Estimates, from a fitted model

compound | ML-estimated lattice parameter a [Å]
BaCeN2 (R-3m), 4.096
KAlPbO4 (P31c), 5.866
Cs3AgO (Pm-3m), 6.71
YbBSe3 (R-3c), 7.94
LaSn2Pd2 (P4/nmm), 4.596
ZnBi2Se4 (P-42m), 6.017
F2Ni2AlCd (I-42d), 7.09
CsSbO3 (Fd-3m), 9.55
RbLi3B4O8 (R-3), 9.30
Pr4MgEr (F-43m), 8.50
BaNd2MnSe5 (I4/mcm), 8.69
Cs3Gd2I9 (P6_3/mmc), 8.36
Ba8Cu6.61Si5.39Ge33.34Sn0.57 (Pm-3n), 10.39
HgS3 (Pm-3m), 6.87
GdSi2Ru3 (P6/mmm), 5.877
Ho2MgNi2 (P4/mbm), 7.37